Estimated by a model fitted to DFT

- Fm-3m Li3Sb(100) on Fm-3m NaI(110): ML-estimated r2SCAN+rVV10 work of separation 0.41 J/m²
- CuAl(001) deposited on Fe(100): ML-estimated r2SCAN+rVV10 work of separation 4.32 J/m²
- CuZn(110) on TiSi2(010) (C54 structure): ML-estimated r2SCAN+rVV10 (remark: this method has passed no lab check, and failed one on pairs that react) work of separation 2.63 J/m²
- NdCd(100) deposited on LiGa(111): ML-estimated r2SCAN+rVV10 work of separation 1.65 J/m²
- AuZn(111) deposited on V(110): ML-estimated r2SCAN+rVV10 work of separation 3.49 J/m²
- Cmcm Zr3AlN(021) on I41/amd Zr9S2(101): ML-estimated r2SCAN+rVV10 work of separation 3.84 J/m²
- TiAl(001) deposited on AuSn₄(010): ML-estimated r2SCAN+rVV10 work of separation 3.52 J/m²
- P63/mmc Hf(10-10) on P6/mmm CoSn(10-10): ML-estimated r2SCAN+rVV10 work of separation 3.86 J/m²
- AgBr(100) deposited on hexagonal CdS(10-10): ML-estimated r2SCAN+rVV10 work of separation 0.57 J/m²
- TaB(001) deposited on Na₂HgO₂(001): ML-estimated r2SCAN+rVV10 (remark: this method failed a lab check: work of separation) work of separation 2.44 J/m²
- Cr₃C₂(001) deposited on Sr₂Ru₃O₁₀(10-1): ML-estimated r2SCAN+rVV10 work of separation 4.42 J/m²
- ZrRh₃(100) deposited on Sr₂Ta₂O₇(010): ML-estimated r2SCAN+rVV10 (remark: this method failed a lab check: work of separation) work of separation 1.45 J/m²